Estimates, from a fitted model

For each compound: ML-estimated melting point [K]; ML-estimated heat of formation [eV/atom]; ML-estimated highest optical phonon frequency [cm⁻¹]; ML-estimated volume per atom [Å³ per atom]; ML-estimated bulk modulus K [gigapascals]
BiSr 1368 -0.95 126 37.5 32.7
CeRb₃F₆ 1191 -3.49 386 22.1 29.9
Ag₂Ti (space group I4/mmm) 1324 -0.02 242 16.92 113
AlHo₃Te₆ 1447 -1.34 266 31.8 42.4
Ga₂Al 452 -0.05 275 17.98 66
Rb4ZrO4 1171 -2.29 592 22.7 36.2
PInTe₃ 780 -0.17 362 30.0 30.6
Cs₂SnAs₂S₆ 793 -0.72 393 28.9 18.7